Neural-network predictions for real and hypothetical materials (not first-principles results)

When the lanthanum platinum silicide LaPtSi$_2$ (Cmcm, orthorhombic) is calculated with ML-DFT-r2SCAN, the vibrational free energy (298 K) is -14 meV/atom. When AlSc3Mo4 (P4/mmm) is calculated with ML-DFT-r2SCAN, the daylight through a 10 nm film is 22.9 %. We ran ML-r²SCAN+U on the magnesium manganese oxide Mg$_3$Mn$_4$O$_7$ (Immm, orthorhombic) and found that its predicted least direct gap is 2.65 eV. When Ga$_{15}$AuSi$_{16}$O$_{48}$ (Cm, monoclinic) is calculated with ML-DFT-r2SCAN, the density is 4.53 g/cm³.